ML estimates for possibly hypothetical materials

At the ML-r²SCAN level, the (210) surface of Sr2BN2I (P21/m) (from the bulk band edges) shows an E_vac − E_VBM of 4.47 eV.
At the ML-r²SCAN+U level, a (100) slab of CoV₃O₉ (C2/c) (from the bulk band edges) shows an E_vac − E_VBM of 8.88 eV.
According to ML-HSE, the (010) surface of TlNdP2Se7 (P21/c) (from the bulk band edges) (remark: 4f levels left out) has an E_vac − E_VBM of 6.02 eV.
At the ML-HSE level, a (112) slab of Fe₃HfO₈ (Immm) (from the bulk band edges) shows an E_vac − E_VBM of 7.56 eV.
At the ML-HSE level, a (12̄1) slab of Sr₁₂AlGa₃Sb₉As₃ (P1̄) (from the bulk band edges) shows an E_vac − E_VBM of 3.84 eV.
According to ML-r²SCAN, a (102̄) slab of Te₆S₇ (P2₁/m) (from the bulk band edges) has an E_vac − E_VBM of 5.32 eV.
At the ML-r²SCAN level, a (010) slab of Th₂Zr₂N₂O₅ (P1) (from the bulk band edges) shows an E_vac − E_VBM of 5.14 eV.
At the ML-HSE level, a (101̄7) slab of MgZrN₂ (R3̄m) (from the bulk band edges) shows an E_vac − E_VBM of 4.61 eV.
According to ML-r²SCAN, a (010) slab of MgRhF₅ (Immm) (from the bulk band edges) has an E_vac − E_VBM of 7.71 eV.
According to ML-r²SCAN+U, a (111) slab of Sr₂PtVO₆ (P2₁/c) (from the bulk band edges) has an E_vac − E_VBM of 5.41 eV.
According to ML-HSE, a (213̄0) slab of Li₃P (trilithium phosphide) (P6₃/mmc) (from the bulk band edges) has an E_vac − E_VBM of 3.49 eV.
At the ML-HSE level, the (1-10) surface of Sc4NiPtO12 (P1) (from the bulk band edges) shows an E_vac − E_VBM of 7.40 eV.
At the ML-r²SCAN+rVV10 level, a (101̄) slab of InScS₃ (P2₁/m) (from the bulk band edges) shows an E_vac − E_VBM of 6.45 eV.
At the ML-HSE level, a (012) slab of La₇Y₅Nb₄O₂₈ (Pm) (from the bulk band edges) shows an E_vac − E_VBM of 6.85 eV.
According to ML-HSE, a (011) slab of Rb₂Pt₃USe₆ (Fmmm) (from the bulk band edges) has an E_vac − E_VBM of 5.29 eV.
According to ML-r²SCAN, the (10-11) surface of LiSi5C5 (P3m1) (from the bulk band edges) has an E_vac − E_VBM of 5.01 eV.
According to ML-r²SCAN+rVV10, the (0001) surface of Ba2CaBi2 (P-3m1) (from the bulk band edges) has an E_vac − E_VBM of 2.44 eV.
According to ML-r²SCAN, a (011) slab of YAgO₃ (Pnma) (from the bulk band edges) has an E_vac − E_VBM of 6.16 eV.
According to ML-r²SCAN, the (110) surface of Rb3BP2 (C2/c) (from the bulk band edges) has an E_vac − E_VBM of 2.97 eV.
At the ML-HSE level, a (114) slab of Fr₁₀Cu₂Sb₄P (P1̄) (from the bulk band edges) shows an E_vac − E_VBM of 2.23 eV.
According to ML-HSE, a (401) slab of ordered Cs₀.₅Li₁.₅Te (C2/m) (from the bulk band edges) has an E_vac − E_VBM of 4.54 eV.
At the ML-HSE level, a (010) slab of Zn₂GeO₄ (zinc orthogermanate) (Fddd) (from the bulk band edges) shows an E_vac − E_VBM of 8.78 eV.
At the ML-HSE level, the (311) surface of SnSe2 (Fd-3m) (from the bulk band edges) shows an E_vac − E_VBM of 6.32 eV.
At the ML-HSE level, the (20-1) surface of ScTaTi3Bi2O14 (P2/m) (from the bulk band edges) shows an E_vac − E_VBM of 7.30 eV.
At the ML-HSE level, a (001) slab of FePS (P2₁/c) (from the bulk band edges) shows an E_vac − E_VBM of 5.96 eV.
According to ML-r²SCAN+rVV10, a (101) slab of Cs₂CaO₂ (I4/mmm) (from the bulk band edges) has an E_vac − E_VBM of 2.24 eV.
At the ML-r²SCAN level, the (11-20) surface of LuF3 (R-3c) (from the bulk band edges) shows an E_vac − E_VBM of 10.57 eV.
According to ML-r²SCAN, a (100) slab of RbSbClF₃ (I4̄2m) (from the bulk band edges) has an E_vac − E_VBM of 6.59 eV.
According to ML-HSE, the (10-11) surface of RaCa2P2 (P-3m1) (from the bulk band edges) has an E_vac − E_VBM of 3.54 eV.
According to ML-HSE, a (001) slab of Cu₂CdGeTe₄ (I4̄2m) (from the bulk band edges) has an E_vac − E_VBM of 4.92 eV.
According to ML-HSE, a (001) slab of ZnSb (zinc monoantimonide) (Pbca) (from the bulk band edges) has an E_vac − E_VBM of 4.54 eV.
According to ML-r²SCAN+rVV10, a (011̄2) slab of Ba₃YInS₆ (R3̄c) (from the bulk band edges) has an E_vac − E_VBM of 4.42 eV.